Machine-learning estimates, not calculations

According to estimated r2SCAN+rVV10, tetragonal BaSe₃ (001) on an anti-K2NiF4-type Ca₄Bi₂O (001) substrate has an ideal work of separation of 0.63 J m-2.